Surrogate-model predictions for possibly hypothetical materials (not calculations)

1. Dy3Y3V18Sn22Pd4 (P6/mmm): ML-DFT-r2SCAN ΔEf -0.40 eV atom⁻¹
2. amorphous Co71Ta13B11Al5: ML-DFT-r2SCAN (remark: a learned potential made the glass) density ρ 10.04 g/cm³
3. Cs2KPuO5 (Immm): ML-DFT-r2SCAN conduction-band effective mass 6.6 m_e
4. (010)-oriented KLaMgMoO6 surface (C2/m): ML-RPBE DFT (RPBE) adsorption energy for O* 2.23 eV
5. La4Mn6O19 (I23): ML-r²SCAN, quasi-harmonic to first order average linear CTE at 300 K (r2SCAN) 8.4 ×10⁻⁶ K⁻¹
6. Mo4InSnN2 (Amm2): ML-DFT-r2SCAN ΔEf -0.18 eV atom⁻¹
7. TaNbCCl2 (P3m1): ML-r²SCAN+rVV10 compression modulus 61 GPa
8. solid solution of oxygen in silver at a temperature of 400 K: ML-DFT-r2SCAN ΔG_seg (bulk → GB) -0.42 eV
9. Fe4Co3B2 (I41/amd), Co migration by the vacancy mechanism, path: the easiest: ML-r²SCAN on a learned potential's paths migration energy barrier 1.46 eV
10. amorphous tantalum silicon oxynitride (Si/(Ta+Si) = 0.27, N/(N+O) = 0.12): ML-DFT-r2SCAN (remark: a learned potential made the glass) ΔEf -2.66 eV atom⁻¹
11. SnBi2Se4 (I-4), Se(Bi) center: ML-DD-RSH-CAM (remark: further charges may be stable) (−/0) thermodynamic transition level above the valence band edge 0.28 eV
12. Ac2AuAs2O (C2/m), Ac vacancy migration, ion charge: 2, path: the easiest: ML-HSE06 on a learned potential's paths migration energy barrier 2.01 eV